## lead titanium tin oxide PbTiSnO6 (No. 14)
ML-r2SCAN+rVV10 results
effective hole mass: 3.18 m0

## tetragonal tungsten bronze Ta5LaK2O15
ML-r2SCAN meta-GGA results
effective hole mass: 2.94 m0

## MgIn6WO12 (P-1)
ML-r2SCAN+U results
effective hole mass: 10.3 m0

## LiLaSrTe2Se (No. 63)
ML-r2SCAN+rVV10 results
effective hole mass: 0.89 m0

## bismuth cobalt manganese oxide BiCoMn2O6 (No. 14)
ML-r2SCAN+U results
effective hole mass: 2.22 m0

## K3GaSc2O6 (No. 58)
ML-r2SCAN meta-GGA results
effective hole mass: 2.50 m0

## nickel manganese oxide NiMn5O12 (No. 12)
ML-r2SCAN+U+rVV10 results
effective hole mass: 4.6 m0

## Ti3Te3Pb2O14 (No. 35)
ML-r2SCAN meta-GGA results
effective hole mass: 2.35 m0